Estimates from a network trained on simulations for real and hypothetical materials (not simulated directly):

formula & symmetry & system & method & remark & result \\
\hline
Dy$_{3}$Ni$_{7}$Zr$_{4}$ & C2/m & - & ML-DFT-r2SCAN & - & perceptual lightness L* 78.3 \\
AlAuGa$_{4}$ & C2/m & - & ML-DFT-r2SCAN & - & energy width ΔE of the hyperbolic window 0.000 eV \\
C$_{11}$H$_{15}$BrO$_{2}$ & I$\bar{4}$2d & - & ML-r²SCAN+rVV10 & - & ΔE(VB1–VB2) 0.001 eV \\
Rb2TmSbTe4 & R-3m & - & ML-vdW-DF3-opt2 & - & ρ$_{calc}$ 5.66 g/cc \\
Ba$_{2}$Ge$_{2}$O$_{7}$Sr & I4/mmm & - & ML-r²SCAN shifted to the HSE06 gap & - & refractive index for 589 nm light polarised parallel to the c-axis 2.01 \\
As$_{2}$O$_{8}$Rb$_{3}$Sn & C2/m & - & ML-DFT-r2SCAN & - & total magnetic moment per atom 0.000 μB/atom \\
BaGa$_{6}$Pt$_{4}$ & P$\bar{6}$m2 & - & ML-DFT-r2SCAN & - & total density of states (TDOS) at E$_{F}$ 0.352 per eV per atom \\
CNi$_{2}$ & Pnnm & - & ML-DFT-r2SCAN & - & vibrational contribution to the free energy at 200 K 50.6 meV atom⁻¹ \\
MgO$_{5}$Ti$_{2}$ & Cmcm & - & ML-r²SCAN+U & - & ρ$_{calc}$ 3.66 g/cc \\
Ac$_{3}$O$_{7}$Ta & P$\bar{1}$ & T = 300 K & ML-DFT-r2SCAN & - & median free path ℓ of the phonons that carry heat 30.8 nm \\
AsSbZn$_{3}$ & C2/m & - & ML-DFT-r2SCAN & - & reflectance (λ = 633 nm) 45.4 % \\
Zn2NiSn6Mo3O18 & P1 & at 300 K & ML-r²SCAN+U & - & lattice thermal conductivity 1.93 W/m·K \\
Ag$_{4}$Cu$_{3}$La$_{2}$Nb & P$\bar{4}$m2 & - & ML-DFT-r2SCAN & - & degree of spin polarisation at the Fermi energy 5 % \\
BaN$_{3}$Ta & P2$_{1}$/c & - & ML-r²SCAN shifted to the HSE06 gap & - & linear absorption coefficient (direct transitions, 589 nm) 0.1 per μm \\
Mg2Cd2Te3Se & C2 & Li on Mg's site, in the growth that favours it most & ML-r²SCAN+rVV10 with HSE06 band edges & further charges may be stable & ΔE$_{f}$(q = -1) with the Fermi energy at the VBM 1.47 eV \\
TiNbSbO6 & P-1 & - & ML-DFT-r2SCAN & - & polaronic binding energy of a hole 249 meV \\
tetragonal BaTiO$_{3}$(100) covered by hexagonal Cr$_{2}$AlC(10$\bar{1}$0), lattice match 3 & - & - & ML-r²SCAN+rVV10 & - & dipole potential step across the interface 0.07 eV \\
Nb$_{2}$S$_{7}$Sr$_{3}$ & I4/mmm & - & ML-r²SCAN+rVV10 & - & maximum Drude plasma frequency 3.92 eV \\
AlCu$_{4}$Sc$_{3}$ & P4/mmm & - & ML-DFT-r2SCAN & - & perceptual lightness L* 72.9 \\
ordered Cs$_{0.5}$Rb$_{0.5}$Hf$_{2}$N$_{3}$ & P$\bar{3}$m1 & - & ML-DD-r²SCANH with spin-orbit coupling & - & DD-r2SCANH minimum direct gap minus fundamental gap 0.533 eV \\
BaO$_{6}$TiU & P2$_{1}$/c & - & ML-r²SCAN + SOC & - & valence-band spin splitting 0.00 meV \\
C$_{10}$H$_{11}$CoClO$_{8}$ & P4/nmm & - & ML-r²SCAN+rVV10 & - & single-crystal elastic constant C11 47 GPa \\
CaCr2S4 & Imma & at 300 K & ML-DFT-r2SCAN & - & median heat-carrier speed 3.19 km s⁻¹ \\
HgGeS & P3m1 & - & ML-DFT-HSE06 & - & predicted direct gap E$_{g}$^dir 1.70 eV \\